Properties predicted by machine learning for known or invented materials (not first-principles results):

Calculations on Ac3PN5 in I4/mcm with ML-DFT-r2SCAN (remark: probably metallic, and in good metals electrons carry most of the heat) yield a κ_min of 0.85 W/mK.
Calculations on La3Ti3Ag3PdPb6 in P-1 with ML-DFT-r2SCAN (remark: probably metallic, and in good metals electrons carry most of the heat) yield a κ_min of 0.459 W/mK.
Calculations on PPtSc4 in P4/mcc with ML-DFT-r2SCAN (remark: probably metallic, and in good metals electrons carry most of the heat) yield a κ_min of 0.796 W/mK.
With ML-DFT-r2SCAN, we obtain for CrGeNb in Fdd2 (remark: probably metallic, and in good metals electrons carry most of the heat) a κ_min of 1.14 W/mK.
Calculations on ClF2In3 in P213 with ML-DFT-r2SCAN yield a κ_min of 0.310 W/mK.
Calculations on C4Ga2Ge3Li2N12 in Pbcn with ML-DFT-r2SCAN yield a κ_min of 1.42 W/mK.
With ML-DFT-r2SCAN, we obtain for As3Nb3NiRh2 in C2 (remark: probably metallic, and in good metals electrons carry most of the heat) a κ_min of 1.00 W/mK.
Calculations on Bi2HfSr in R-3m with ML-r2SCAN+rVV10 (remark: probably metallic, and in good metals electrons carry most of the heat) yield a κ_min of 0.385 W/mK.
With ML-DFT-r2SCAN, we obtain for BaNi2SnPd4Rh in Pmm2 (remark: probably metallic, and in good metals electrons carry most of the heat) a κ_min of 0.702 W/mK.
Calculations on BaRuSn3 in I4mm with ML-DFT-r2SCAN (remark: probably metallic, and in good metals electrons carry most of the heat) yield a κ_min of 0.450 W/mK.
Calculations on Sr4MgAl12 in Im-3m with ML-DFT-r2SCAN (remark: probably metallic, and in good metals electrons carry most of the heat) yield a κ_min of 0.90 W/mK.
With ML-DFT-r2SCAN, we obtain for CCo2Fe4Ge2 in Fmmm (remark: probably metallic, and in good metals electrons carry most of the heat) a κ_min of 1.23 W/mK.